* Y<sub>2</sub>Se [P-3m1, #164], (0001) facet: ML-r2SCAN+rVV10 surface formation energy 1.1 J m⁻²